Crystal & Symmetry & Case & Functional & Remark & Result \\
\hline
MgO4Te & Cmcm, no. 63 & C-on-O substitution & ML-HSE06 & further charges may be stable & charge-state transition level (0/-1) referenced to the VBM 3.2 eV \\
AgScSe2 & P-3m1 & (01-11) surface & ML-r²SCAN+rVV10 & - & ionisation energy 5.5 eV \\
amorphous Ge35S46As19 & - & - & ML-r²SCAN+rVV10 & a learned potential made the glass & energy of formation ΔE_f -0.1 eV/atom \\
GaP/AlP0.5625Sb0.4375 on GaP(001) & - & - & ML-HSE06 + SOC & this method failed a lab check & conduction band offset (AlP0.5625Sb0.4375 relative to GaP) -0.7 eV \\
interface of Si0.09375Ge0.90625 with Si0.84375Ge0.15625 grown on GaAs(001) & - & - & ML-HSE06 + SOC & this method failed a lab check & conduction band offset (Si0.84375Ge0.15625 relative to Si0.09375Ge0.90625) -0.6 eV \\
LiCa2AgP2 & Pmm2 & Li and Ca on each other's sites, charge: 0 & ML-r2SCAN & - & ΔE for site exchange of a nearby atom pair 1.3 eV \\
Si0.94La0.06O1.07N0.6 glass & - & - & ML-r2SCAN & a learned potential made the glass & per-atom formation energy -2.2 eV/atom \\
Ge15As8Se77 glass (at.%) & - & - & ML-r²SCAN+rVV10 & a learned potential made the glass & density 4.2 g cm⁻³ \\